Machine-learning estimates, not calculations

estimated HSE gives Ca on Hf's site next to W on Zr's site in HfZrO4 in Pc (an ordered alloy) an E$_{bind}$ (Ca$_{Hf}$′′ + W$_{Zr}^{••}$ → (Ca$_{Hf}$-W$_{Zr}$)$^{×}$, positive if bound) of 0.92 eV.
estimated HSE gives As on Ga's site next to interstitial Be in wurtzite GaN in P63mc an E$_{bind}$ (As$_{Ga}^{×}$ + Be$_{i}^{••}$ + 2 e⁻ → (As$_{Ga}$-Be$_{i}$)$^{×}$, positive if bound) of 1.45 eV.
ML-HSE gives the (Mg$_{Cu}$–Li$_{i}$) defect complex in cuprous oxide in Pn-3m an E$_{bind}$ (Mg$_{Cu}^{×}$ + Li$_{i}^{×}$ → (Mg$_{Cu}$-Li$_{i}$)$^{×}$, positive if bound) of 0.72 eV.
surrogate HSE gives the (Ag$_{Si}$–Sc$_{Si}$) defect complex in 4H-silicon carbide in P6$_3$mc an E$_{bind}$ (Ag$_{Si}^{×}$ + Sc$_{Si}$′ → (Ag$_{Si}$-Sc$_{Si}$)′, positive if bound) of 0.09 eV.
ML-estimated HSE predicts that the (Na$_{In}$–N$_{i}$) defect complex in IGZO in P2/m (ordered mixed crystal) has an E$_{bind}$ (Na$_{In}$′ + N$_{i}^{••}$ → (Na$_{In}$-N$_{i}$)$^{•}$, positive if bound) of 2.73 eV.
surrogate HSE gives the (Ge$_{Sn}$–K$_{Sn}$) defect complex in romarchite (tin monoxide) an E$_{bind}$ (Fermi level at the conduction band minimum, positive if bound) of 0.15 eV.
estimated HSE predicts that the (B$_{Ge}$–Cl$_{Ge}$) defect complex in germanium has an E$_{bind}$ (B$_{Ge}$′ + Cl$_{Ge}^{••}$ → (B$_{Ge}$-Cl$_{Ge}$)$^{•}$, positive if bound) of 0.58 eV.
ML-predicted HSE predicts that the (Zn$_{Al}$–Na$_{i}$) defect complex in aluminum nitride has an E$_{bind}$ (Zn$_{Al}^{×}$ + Na$_{i}^{•}$ → (Zn$_{Al}$-Na$_{i}$)$^{•}$, positive if bound) of 0.3 eV.